AlSbZr$_5$ [P4/mmm] by ML-r²SCAN → resistivity times mean free path along best axis 21.1 ×10⁻¹⁶ Ω m²
MgN$_3$ScZr [Cmcm], T = 300 K by ML-r²SCAN → median speed (heat carriers) 4.68 km/s